Estimates, from a fitted model

Table. ML-estimated highest Γ-point phonon frequency [cm⁻¹].
Ge3KNbO9 is 988
EuY3Lu2Ag3Se10 is 208
NdFe3(AlO3)4 is 796
eldfellite (sodium ferric sulfate) is 1266
SrFePO is 552